Properties predicted by machine learning:

ML-r2SCAN+rVV10 run on C₁₈H₂₄CuN₆O₆ in P-1 finished: hole effective mass = 20.1 m0